# Neural-network predictions for real and hypothetical materials (not simulated directly)

We ran ML-r²SCAN+U on a neutral O vacancy in ZnMnSi2O6 (P21/c) and found that its net moment change per monovacancy (ΔM_vac) is 0.00 μ_B.